Estimates, from a fitted model

ML-estimated band gap energy [eV]
Rb3Si2Hg3Sb3S13 is 2.5
CuGa₀.₇₃In₀.₂₇Se₂ is 1.4
K₉Bi₁₀.₄Cr₂.₆S₂₄ is 0.9
KAl₃Zn₄O₉ is 3.7
Cr₀.₉₈Cu₀.₀₂Br₂ is 2.8
K₂MgGe₃TeSe₅ is 1.8
trigonal Rb₃K(MoO₄)₂ (space group P-3m1, no. 164) is 4.8
triclinic W₃S₄Cl (space group P-1, no. 2) is 1.5
CeH₂Br is 2.5
LuBaO3 is 3.4
MgAg2SnS4 is 2.2
K2Zn(SiSe3)2 is 2.9
Li7Au5O6 (space group Pbcn) is 2.2
Ca₆Al₂Bi₃ClO₁₃ is 3.5
Cs₄ZnAs₂Cl₁₂ is 3.1
Ga₁.₉₂Cu₀.₀₈O₃ is 4.4
CoAlO₃ is 2.4
cubic Li₁.₉₆Na₀.₀₄MgTiO₄ (space group Fm-3m, no. 225) is 3.9
cubic Ce₀.₉₆Pr₀.₀₄S₂ (space group Fm-3m, no. 225) is 1.7
Li2ZnSiSe4 is 3.1
Ag₀.₉₆Cu₀.₀₄TlHgGeS₄ is 1.9
cubic In₃As₀.₅P₂.₅ (space group F-43m, no. 216) is 1.2
EuZnPSe is 1.5
Cs₂PdBr₄ is 1.9
Zn0.02Cd0.98O is 2.5
KIn0.9Ga0.1SnS4 is 2.6
Ce₁₅Tl₈O₂₅ is 2.2
orthorhombic Li₂ZnGeSe₀.₀₅S₃.₉₅ (space group Pna2₁, no. 33) is 3.2
Mg₀.₉₆Ni₀.₀₄S is 4.1
Zn₀.₉₈Cu₀.₀₂OP₀.₀₈ is 3.1
Cd₀.₇₅Mg₀.₂₅Te is 1.9
H₂CdGeS₃.₃O₀.₇ is 3.3